Learned estimates of DFT results (not simulated directly):

Formula & Space group & Case & Method & Remark & Result \\
\hline
HoYO$_{2}$(O$_{2}$) & Cm & (110) facet & ML-r2SCAN & 4f levels left out & ionization energy 4.93 eV \\
CsBaVO4 & Pnma & - & ML-r2SCAN & - & mean lattice thermal conductivity with one isotope of each element at 300 K by the Boltzmann equation in r2SCAN 0.90 W/(m K) \\
MgThN$_{2}$ & Pnma & - & ML-r2SCAN+D4 & - & estimated band gap 1.36 eV \\
film of AgAlS$_{2}$ (101) [I-42d] on Bi$_{2}$Te$_{3}$ (0001) [R-3m] & - & - & ML-r2SCAN+rVV10 with HSE06 band edges & - & valence offset (film less substrate) -0.60 eV \\
Zn4GeAs2S3 & P-1 & - & ML-r2SCAN & - & electronic permittivity 7.75 \\
TmScS$_{3}$ & P2$_{1}$2$_{1}$2 & - & ML-r2SCAN & - & hole mass 0.84 m_e \\
scandium oxybromide & Pmmn & interstitial Sc & ML-HSE06 & further charges may be stable & transition level above valence band (+1/0) 4.75 eV \\
BeSe$_{2}$ & P-42$_{1}$m & - & ML-HSE06 & - & electronic permittivity 6.26 \\
In$_{0.625}$Al$_{0.3125}$Ga$_{0.0625}$As/In$_{0.125}$Al$_{0.75}$Ga$_{0.125}$As$_{0.8125}$Sb$_{0.1875}$ grown on InP(001) & - & - & ML-HSE06 + SOC & this method failed a lab check & electron barrier from the first layer into the second 0.60 eV \\
BaIrAgAs & P4/nmm & - & ML-r2SCAN & - & plasma frequency 3.77 eV \\
Al$_{16.8}$Si$_{10.8}$P$_{7.3}$O$_{65.1}$ glass & - & - & ML-r2SCAN+rVV10 & a learned potential made the glass & formation energy -2.93 eV/atom \\
Lu$_{3}$BO$_{6}$ & R-3 & - & ML-r2SCAN & - & electronic permittivity by r2SCAN 3.65 \\
NbAl$_{11}$Ga$_{2}$TcRh & I-4c2 & - & ML-r2SCAN & - & shear modulus 90 GPa \\
Rh$_{8}$Ir$_{2}$Pt & C2/m & - & ML-r2SCAN & - & plasma frequency 7.20 eV \\
Cd$_{5}$Ir$_{6}$Ga & Immm & - & ML-r2SCAN & - & estimated band gap 0.00 eV \\
Y$_{19.4}$Si$_{16.6}$La$_{5.4}$O$_{35.2}$N$_{23.4}$ glass & - & - & an ML model of a learned potential & - & density 4.61 g/cm³ \\